Machine-learning estimates for materials that may not exist:

When the Si/Ge₀.₀₃₁₂₅Si₀.₉₆₈₇₅ interface on a (110) Ge substrate is calculated with ML-HSE06+SOC (remark: this method failed a lab check), the band offset CBM(Si₀.₉₆₈₇₅Ge₀.₀₃₁₂₅) − CBM(Si) is 0.0 eV.
We ran ML-r²SCAN+rVV10 on the Ni (111)–LiCl (110) interface (remark: this method failed a lab check) and found that its interface separation energy is 0.7 J/m².
When a (210)-oriented surface of intermetallic Ti₄TaOs [Pnma] is calculated with ML-r2SCAN, the surface energy σ is 2.3 J/m².
When a (001)-oriented surface of intermetallic AcAgBi₂ [P4/nmm] is calculated with ML-r2SCAN, the vacuum work function is 4.3 eV.
We ran ML-r²SCAN+rVV10 on monolayer HfS2 on V(110) and found that its work per unit area to rigidly separate the interface is 2.9 J/m².
When a (101̄0)-oriented surface of yttrium hafnium nitride (Y₂HfN₃) [P6₃/mmc] is calculated with ML-PBEsol, the surface energy σ is 1.6 J/m².
When P4/mmm MnPt(110) on Pna21 MgSiN2(010) is calculated with ML-r²SCAN+rVV10 with HSE06 band edges (remark: this method failed a lab check), the Schottky barrier height for electrons is 3.2 eV.
We ran ML-HSE06 on PrMg2Ti2O7 [I4/mmm] (remark: 4f levels left out) and found that its estimated band-gap energy is 0.0 eV.
We ran ML-r2SCAN on a (211)-oriented surface of hafnium zirconium boride (HfZr₃B) [Pm3̄m] and found that its surface energy σ is 1.9 J/m².
When K₂GeSe₂S [C2/m] (at a temperature of 300 K) is calculated with ML-r²SCAN+rVV10, the lattice contribution to thermal conductivity in the isotopically pure limit is 0.7 W m-1 K-1.
When chromium vanadium oxide (CrV₃O₉) [P1̄] is calculated with ML-r2SCAN, the conduction-band effective mass is 4 m₀.
When a neutral Sb monovacancy (v_Sb) in hafnium vanadium antimonide (HfVSb) [I4/mmm] (Sb-rich) is calculated with ML-r2SCAN, the formation energy is 4.0 eV.
When Ca2InSi [Amm2] is calculated with ML-r2SCAN, the shear modulus μ is 33 GPa.
When intermetallic Ni₃CuGa [Pnma] is calculated with ML-r2SCAN, the bulk modulus K is 193 GPa.
We ran ML-r2SCAN on a (101̄0)-oriented surface of intermetallic Ti₂IrGa₃ [P6₃/mmc] and found that its vacuum work function is 4.0 eV.
When TiB₂ (0001) deposited on trigonal SiO₂ (101̄0) is calculated with ML-r²SCAN+rVV10 with HSE06 band edges (remark: this method failed a lab check), the Schottky barrier height for electrons is 2.7 eV.
When LiNb2Ga2Ni6B7 [R3m] is calculated with ML-r2SCAN, the shear modulus μ is 104 GPa.
We ran ML-r²SCAN+rVV10 with HSE06 band edges on I-42d CuBSe2(101) on Fd-3m Si(111) and found that its band offset VBM(CuBSe₂) − VBM(Si) is -0.3 eV.
We ran ML-r2SCAN on a neutral vanadium monovacancy (v_V) in intermetallic V₂Pd₆Pt [C2/m] (V-rich) and found that its formation energy is 2.1 eV.
When ErTi₃V₁₂Zn₂Fe₃ [P4₂/n] is calculated with ML-r2SCAN (remark: 4f levels left out), the estimated band-gap energy is 0.0 eV.
When O vacancy migration in lanthanum neodymium oxide (La₃NdO₆) [Pbcm] (ion charge: -2, path: the easiest) is calculated with ML-r²SCAN on a learned potential's paths, the Em is 0.5 eV.
When Y₂O₃ (110)/BaSnO₃ (110) is calculated with ML-r²SCAN+rVV10 with HSE06 band edges, the band offset VBM(Y₂O₃) − VBM(BaSnO₃) is 0.5 eV.
When tantalum niobium bismuth selenide (TaNbBi₂Se₄) [I4̄m2] is calculated with ML-HSE06, the estimated band-gap energy is 0.0 eV.
When Zr₆Sb₂N [Amm2] is calculated with ML-HSE06, the estimated band-gap energy is 0.0 eV.
When MgLa2Nb2WO12 [P-1] is calculated with ML-r2SCAN, the bulk modulus K is 115 GPa.
We ran ML-r2SCAN on a dilute Ti solute in Nb [Im-3m] and found that its solution energy referenced to the solute's elemental chemical potential is 0.2 eV.
We ran ML-r2SCAN on I-doped Cu at 750 K and found that its ΔG_seg (bulk → GB) is -1.3 eV.
We ran ML-r2SCAN on a neutral Y monovacancy (V_Y) in yttrium niobium nitride (Y₄NbN₅) [I4] (Y-rich) and found that its formation energy is 3.3 eV.
We ran ML-r²SCAN on a learned potential's paths on Ir vacancy migration in intermetallic IrSc [R3̄m] (path: the easiest) and found that its Em is 2.4 eV.
We ran ML-r2SCAN on barium iron titanium oxide (BaFeTi₄O₁₀) [Amm2] and found that its estimated band-gap energy is 0.4 eV.
When the Pt (111)/ML SnSe contact is calculated with ML-r²SCAN+rVV10 with HSE06 band edges (remark: this method failed a lab check), the Schottky barrier height for electrons is 0.9 eV.
When amorphous Zr38Ta31La31 oxide is calculated with ML-r2SCAN (remark: a learned potential made the glass), the dielectric constant κ (static) is 23.